1. C6H5ClIN (space group P212121, no. 19): ML-r2SCAN+rVV10 bulk modulus 11 GPa
2. MgNi3O4 (space group I4/mmm, no. 139): ML-r2SCAN+U hole mass 1.4 m_e
3. La3Au7Ga4 (space group C2/m, no. 12), (010) face: ML-DFT (r2SCAN) surface energy 1.0 J/m²
4. amorphous Ti0.63Te0.37O2: ML-r2SCAN+rVV10 (remark: a learned potential made the glass) density 4.6 g/cm³
5. LiAtO3 (space group P63, no. 173): ML-DFT (r2SCAN) formation energy -1.0 eV per atom
6. FrAuCl4 (space group Im-3m): ML-r2SCAN+rVV10 bulk modulus 16 GPa
7. MgSb2Se2S2 (space group Pnma, no. 62), (100) face: ML-DFT (r2SCAN) ionization potential 5.6 eV
8. CeNi2S6 (space group P42/m, no. 84): ML-r2SCAN+rVV10 mean electron effective mass 5 electron masses